Calculated results with some random noise added

## CuAu-I ordered In₀.₅Ga₀.₅As in P4̄m2, vacancy–vacancy complex (V_{As}–V_{Ga}), atomically ordered alloy
approximate HSE results
remark: v_Ga can rearrange into a lower defect
binding energy Eb (positive if bound) for Fermi energy at mid-gap: 1.77 eV

## monoclinic HfO₂, carbon–carbon complex (C_{O}–C_{O})
approximate HSE results
remark: C_O–C_O(+6) may not be converged; a level of C_O–C_O may be missing
binding energy Eb (positive if bound) for C_{O}³⁺ + C_{O}³⁺ → (C_{O}-C_{O})⁶⁺: 1.87 eV

## bixbyite In₂O₃, titanium–oxygen complex (Ti_{In}–Oᵢ)
approximate HSE results
trap level Et − Ev (2+/+): 0.18 eV

## zinc-blende CdTe, gallium–indium complex (Ga_{Cd}–In_{Cd})
approximate HSE results
trap level Et − Ev (2+/0): 0.65 eV

## zinc-blende GaAs in F-43m, Se on As's site next to a vacancy of Ga
approximate HSE results
remark: v_Ga can rearrange into a lower defect
binding energy Eb (positive if bound) for Se_{As}⁺ + V_{Ga}²⁻ → (Se_{As}-V_{Ga})⁻: 0.92 eV

## hexagonal La₂O₃, silicon–vacancy complex (Si_{La}–V_{O})
approximate HSE results
binding energy Eb (positive if bound) for Si_{La}⁺ + V_{O}²⁺ → (Si_{La}-V_{O})³⁺: 0.06 eV

## monoclinic ZrO₂, nitrogen–scandium complex (N_{O}–Sc_{Zr})
approximate HSE results
trap level Et − Ev (2+/+): 1.73 eV

## α-Al₂O₃, nitrogen–yttrium complex (N_{O}–Y_{Al})
approximate HSE results
acceptor ionization energy (0/-): 2.99 eV

## wurtzite GaN in P6₃mc, iron–scandium complex (Fe_{Ga}–Sc_{Ga})
approximate HSE results
binding energy Eb (positive if bound) for neutral defects: 0.08 eV

## TiO₂ in P4₂/mnm, Ptᵢ migration, rutile, 2+ charge state
approximate r²SCAN results
migration energy barrier along the [0 0 1] direction: 1.33 eV

## zinc-blende Si₀.₅Ge₀.₅, tin–oxygen complex (Sn_{Ge}–Oᵢ), atomically ordered alloy
approximate HSE results
remark: Sn_Ge–O_i(0) can rearrange into a lower defect; Sn_Ge(0) can rearrange into a lower defect
binding energy Eb (positive if bound) for Fermi energy at mid-gap: -0.01 eV

## α-quartz SiO₂ in P3₂21, magnesium–nitrogen complex (Mg_{Si}–N_{O})
approximate HSE results
remark: Mg_Si–N_O(-3) may not be converged; Mg_Si–N_O can rearrange into a lower defect
trap depth Ec − Et (2-/3-): 2.48 eV

## cubic Y₂O₃ in Ia3̄, calcium–nitrogen complex (Ca_{Y}–N_{O})
approximate HSE results
binding energy Eb (positive if bound) for Ca_{Y}⁻ + N_{O}⁻ → (Ca_{Y}-N_{O})²⁻: -0.35 eV

## rutile SnO₂, aluminum–aluminum complex (Al_{Sn}–Al_{Sn})
approximate HSE results
trap level Et − Ev (+/0): 0.63 eV

## Y₃Al₅O₁₂ in Ia3̄d, Clᵢ migration, garnet, 1+ charge state
approximate r²SCAN results
three-dimensional migration energy: 1.33 eV

## diamond cubic Si in Fd3̄m, zinc–iron complex (Zn_{Si}–Feᵢ)
approximate HSE results
binding energy Eb (positive if bound) for neutral defects: 1.83 eV

## ZrSiO₄ in I4₁/amd, Agᵢ migration, zircon-type, 1+ charge state
approximate r²SCAN results
migration energy barrier along the [0 0 1] direction: 0.44 eV

## diamond-cubic Ge, nitrogen–vacancy complex (N_{Ge}–V_{Ge})
approximate HSE results
binding energy Eb (positive if bound) for Fermi energy at the conduction band edge: 1.33 eV

## InP in F4̄3m, Niᵢ migration, zinc-blende, neutral charge state
approximate r²SCAN results
three-dimensional migration energy: 0.67 eV

## B1 MgO, nitrogen–vacancy complex (N_{O}–V_{Mg})
approximate HSE results
remark: N_O–v_Mg can rearrange into a lower defect
trap level Et − Ev (-/2-): 1.93 eV

## β-SiC, aluminum–boron complex (Al_{Si}–B_{C})
approximate HSE results
binding energy Eb (positive if bound) for Al_{Si}⁻ + B_{C}⁻ → (Al_{Si}-B_{C})²⁻: -0.91 eV

## GeO₂ in P3₁21, Inᵢ migration, α-quartz, 3+ charge state
approximate r²SCAN results
migration energy barrier along the [0 0 1] direction: 0.92 eV

## ZnTe in F4̄3m, Tiᵢ migration, zinc-blende, 1+ charge state, unpaired electrons: 3
approximate r²SCAN results
three-dimensional migration energy: 1.8 eV

## ordered Hf₀.₅Zr₀.₅O₂ in Pc, carbon–silicon complex (C_{O}–Si_{Hf}), atomically ordered alloy
approximate HSE results
binding energy Eb (positive if bound) for C_{O}⁺ + Si_{Hf}⁰ → (C_{O}-Si_{Hf})⁺: 2.44 eV

## rhombohedral LaAlO₃, hafnium–hafnium complex (Hf_{Al}–Hf_{Al})
approximate HSE results
remark: the host may rearrange around Hf_Al–Hf_Al(0)
binding energy Eb (positive if bound) for neutral defects: 0.53 eV

## InGaZnO₄ in P2/m, lithium–vacancy complex (Li_{Zn}–V_{Ga}), atomically ordered alloy
approximate HSE results
remark: Li_Zn–v_Ga(0) can rearrange into a lower defect; the host may rearrange around Li_Zn–v_Ga(-1); Li_Zn–v_Ga can rearrange into a lower defect
acceptor ionization energy (0/-): 1.89 eV

## Sc₂O₃ in Ia3̄, Coᵢ migration, bixbyite, 3+ charge state
approximate r²SCAN results
remark: r2SCAN's barrier changed by -0.30 eV from the smaller supercell to the larger, so it may not be converged in the cell's size; At the highest saddle the closed shell isn't the lowest electronic state; If the spin changes on the way, to 2 unpaired electrons, the barrier in r2SCAN in the smaller cell could be as low as 2.16 eV; If the spin changes on the way, to 4 unpaired electrons, the barrier in r2SCAN could be as low as 2.07 eV; If the spin changes on the way, to 4 unpaired electrons, the barrier in HSE06 could be as low as 1.94 eV
three-dimensional migration energy: 3.49 eV

## diamond (C), arsenic–hydrogen complex (As_{C}–Hᵢ)
approximate HSE results
remark: As_C–H_i(+2) is lower with its parts further apart
binding energy Eb (positive if bound) for As_{C}⁺ + Hᵢ⁺ → (As_{C}-Hᵢ)²⁺: -1.17 eV

## HfSiO₄ in I4₁/amd, yttrium substituting for hafnium
approximate HSE results
acceptor ionization energy (0/-): 0.18 eV

## tetragonal SrTiO₃, sodium–sodium complex (Na_{Sr}–Na_{Sr})
approximate HSE results
remark: sensitive to the host's soft mode; the perfect host can distort, which the reference lacks; the host may rearrange around Na_Sr–Na_Sr(0)
trap level Et − Ev (0/2-): 0.86 eV

## c-BN, magnesium–hydrogen complex (Mg_{B}–Hᵢ)
approximate HSE results
trap level Et − Ev (0/2-): 4.8 eV

## 2H-AlN, oxygen–yttrium complex (O_{N}–Y_{Al})
approximate HSE results
binding energy Eb (positive if bound) for O_{N}⁻ + Y_{Al}⁰ → (O_{N}-Y_{Al})⁻: 0.67 eV